Properties predicted by machine learning for possibly hypothetical materials (not simulated directly).

Task: estimate the ML-r²SCAN result for PtSi on amorphous ZrO2 (remark: a learned potential made the glass; this method failed a lab check).
Answer: effective work function (EWF) 4.19 eV

Q: What does ML-r2SCAN+rVV10 give for a-Sn0.79Si0.11In0.1O1.95 (remark: a learned potential made the glass)?
A: The elastic modulus is 117 GPa.